Machine-learning estimates, not calculations

Q: What does surrogate r2SCAN+rVV10 give for CsCl-type HoMg (100) on body-centered cubic Mo (111)?
A: The work of separation is 3.49 J/m2.

Q: What does surrogate r2SCAN+rVV10 give for Fm-3m ZrN(100) on P4/mmm NbRu(110)?
A: The work of separation is 3.55 J/m2.

Task: estimate the surrogate r2SCAN+rVV10 result for tetragonal Sn (101) on CuAu-type NbIr (100).
Answer: work of separation 3.59 J/m2

Task: estimate the surrogate r2SCAN+rVV10 result for I4/m Nb5Se4(100) on Pm-3m CsCl(110) (remark: this method failed a lab check: work of separation).
Answer: work of separation 0.17 J/m2